Fm-3m CaTe(100) on Pnma YCrO3(100); ML-r2SCAN+rVV10 (remark: this method failed a lab check); work of separation 0.88 J m⁻²
Na(100)/Zr3Ge(100) interface; ML-r2SCAN+rVV10 (remark: this method failed a lab check); work of separation 1.12 J m⁻²
MoSe2(0001)/TbHg(100) interface, lattice match 4; ML-r2SCAN+rVV10 (remark: this method failed a lab check); work of separation 1.71 J m⁻²
Im-3m Ta(110) on P63/mcm Hf5Si3(10-10); ML-r2SCAN+rVV10 (remark: this method failed a lab check); work of separation 4.54 J m⁻²
tetragonal HfO2(001)/BaZnF4(110) interface, lattice match 2; ML-r2SCAN+rVV10 (remark: this method failed a lab check); work of separation 1.19 J m⁻²
Lu2Sn2O7(110)/LuVO4(110) interface, lattice match 2; ML-r2SCAN+rVV10 (remark: this method failed a lab check); work of separation 1.22 J m⁻²
Nb4AlC3(0001)/Zn2PN3(100) interface; ML-r2SCAN+rVV10 (remark: this method failed a lab check); work of separation 2.47 J m⁻²
Li(110)/SiO2(101) (I-42d) interface; ML-r2SCAN+rVV10 (remark: this method failed a lab check); work of separation 2.77 J m⁻²
LaSn3(100)/LaCuOSe(102) interface; ML-r2SCAN+rVV10 (remark: this method failed a lab check); work of separation 1.04 J m⁻²
Ni(110)/BaAg2(121) interface, lattice match 4; ML-r2SCAN+rVV10 (remark: this method failed a lab check); work of separation 2.34 J m⁻²
TiB2(10-11)/VNi3(001) interface; ML-r2SCAN+rVV10 (remark: this method failed a lab check); work of separation 4.88 J m⁻²
RbLuO2(10-14)/NaScO2(10-14) interface; ML-r2SCAN+rVV10 (remark: this method failed a lab check); work of separation 0.89 J m⁻²
Fm-3m Co2MnGe(100) on P-3m1 Pr2O3(0001); ML-r2SCAN+rVV10 (remark: this method failed a lab check); work of separation 1.77 J m⁻²
Ni2Si(001)/NbP(001) interface; ML-r2SCAN+rVV10 (remark: this method failed a lab check); work of separation 4.39 J m⁻²
TaAs2(20-1)/Mg3BN3(10-10) interface; ML-r2SCAN+rVV10 (remark: this method failed a lab check); work of separation 1.09 J m⁻²
GeSb2Te4(0001)/GaAs(100) interface; ML-r2SCAN+rVV10 (remark: this method failed a lab check); work of separation 0.39 J m⁻²
YMg(100)/CuGaSe2(110) interface; ML-r2SCAN+rVV10 (remark: this method failed a lab check); work of separation 2.62 J m⁻²
NaCl(100)/Ba2Bi2O5(011) interface; ML-r2SCAN+rVV10 (remark: this method failed a lab check); work of separation 0.30 J m⁻²
hexagonal Co(0001)/cubic C(100) interface; ML-r2SCAN+rVV10 (remark: this method failed a lab check); work of separation 4.56 J m⁻²
Rh(100)/Bi2O2Se(103) interface; ML-r2SCAN+rVV10 (remark: this method failed a lab check); work of separation 2.12 J m⁻²
V(100)/K(100) interface; ML-r2SCAN+rVV10 (remark: this method failed a lab check); work of separation 0.74 J m⁻²
SrTl(110)/RuAl2(111) interface; ML-r2SCAN+rVV10 (remark: this method failed a lab check); work of separation 1.78 J m⁻²
Li2Se(111)/tetragonal BaTiO3(100) interface; ML-r2SCAN+rVV10 (remark: this method failed a lab check); work of separation 0.90 J m⁻²
P21/m ZrSe3(001) on Fm-3m CaS(100); ML-r2SCAN+rVV10 (remark: this method failed a lab check); work of separation 0.35 J m⁻²
tetragonal HfO2(001)/Lu2O3(110) interface; ML-r2SCAN+rVV10 (remark: this method failed a lab check); work of separation 2.28 J m⁻²
TaB(001)/BaSe(100) interface; ML-r2SCAN+rVV10 (remark: this method failed a lab check); work of separation 1.20 J m⁻²
SrSn(010)/V2C(010) interface; ML-r2SCAN+rVV10 (remark: this method failed a lab check); work of separation 1.77 J m⁻²
NbB(001)/Ag3AsS3(11-20) interface; ML-r2SCAN+rVV10 (remark: this method failed a lab check); work of separation 2.48 J m⁻²
I4/mmm In(101) on P-3c1 Mg4Ta2O9(0001); ML-r2SCAN+rVV10 (remark: this method failed a lab check); work of separation 0.60 J m⁻²
C2/c Nb2O5(100) on Pm-3n V3Ge(110); ML-r2SCAN+rVV10 (remark: this method failed a lab check); work of separation 3.94 J m⁻²
AlAs(100)/PbZrO3(001) interface; ML-r2SCAN+rVV10 (remark: this method failed a lab check); work of separation 1.69 J m⁻²
Ta(110)/NaCl(100) interface; ML-r2SCAN+rVV10 (remark: this method failed a lab check); work of separation 0.42 J m⁻²